Estimates, from a fitted model

One useful number: Ti₀.₉₅Sb₀.₀₅S₂ has an ML-estimated band gap energy of 0.31 eV.
Hint: Ni₀.₈₉Al₀.₁₁O has an ML-estimated band gap of 4.2 eV.
Subject: CaSi2Te5 (Fd-3m) ML-estimated band gap
Hi, the value is 1.68 electron-volts.
Just to confirm, the room-temperature ML-estimated band gap of Cs₀.₁₈Rb₂.₈₂MnO₃ is 1.76 electron-volts.